Calculated results with some random noise added

Calculations on the O vacancy as a nearest neighbour of Si on the La sublattice in hexagonal La2O3 (P-3m1) with approximate HSE06 yield an equilibrium binding energy at mid-gap of 0.01 eV. With approximate HSE06, we obtain for one F atom in place of a host O atom as a nearest neighbour of Si at a site normally held by Hf in HfZrO4 (Pc) (an ordered alloy) (remark: some electrons of F_O–Si_Hf(-3) may be the host's own; some electrons of Si_Hf(-2) may be the host's own) a binding energy (positive if they attract) (F_O(-1) + Si_Hf(-2) → F_O–Si_Hf(-3)) of 0.49 eV. Calculations on C on B's site next to a vacancy of N in bulk hexagonal BN with approximate HSE06 (remark: C_B–v_N can rearrange into a lower defect) yield an energy gain upon C_B(0) + v_N(0) → C_B–v_N(0) of 2.25 eV. With approximate HSE06, we obtain for the first-neighbour pair formed by substitutional B on the Be site and a single O vacancy in wurtzite BeO (remark: B_Be–v_O can rearrange into a lower defect) an energy gain upon B_Be(-1) + v_O(0) → B_Be–v_O(-1) of 1.27 eV. Calculations on N on Se's site next to O on Se's site in 2H-WSe2 (P63/mmc) with approximate HSE06 (remark: N_Se–O_Se(+1) has its parts in two layers; at or just beyond a band edge in HSE06) yield a transition level above valence band (+1/0) of 0.3 eV. With approximate HSE06, we obtain for B on Si's site next to Hf on Si's site in α-quartz SiO2 a pair binding energy for a Fermi level at the conduction band's bottom of 0.41 eV. With approximate HSE06, we obtain for substitutional Sc on the In sublattice diffusing with a In vacancy [-3] in InP (F-43m) (zinc-blende) an activation energy for migration (in all three dimensions) of 1.74 eV. With approximate HSE06, we obtain for a complex of carbon on the nitrogen site and hafnium at a silicon site in β-Si3N4 a binding energy for C_N(0) + Hf_Si(0) → C_N–Hf_Si(0) of -0.29 eV. Calculations on Ge on Si's site next to interstitial F in diamond cubic Si with approximate HSE06 yield an equilibrium binding energy at the valence band's top of 0.34 eV. With approximate r2SCAN, we obtain for substitutional Se on the P sublattice diffusing with a P vacancy carrying total charge +2 in GaP (F-43m) (zinc-blende) (remark: The guest and the vacancy have formal charges of one sign, so they may repel, and be kept together only by the definition; The lowest form's or the saddle's largest moves, in the smaller cell and then in HSE06, add up to over 0.8 Å, so HSE06's value is less sure) a migration energy (in all three dimensions) of 2.82 eV. Calculations on the nearest-neighbour configuration of N at an interstitial site and one N atom in place of a host C atom in 4H-SiC with approximate HSE06 (remark: N_i can rearrange into a lower defect) yield a binding energy of the complex formed via N_C(+1) + N_i(-1) → N_C–N_i(0) of 1.73 eV. With approximate HSE06, we obtain for an In atom occupying a Ga site beside In in place of one Ga atom in wurtzite GaN (P63mc) a binding energy (positive if they attract) (Fermi level at the valence band's top) of 0.28 eV.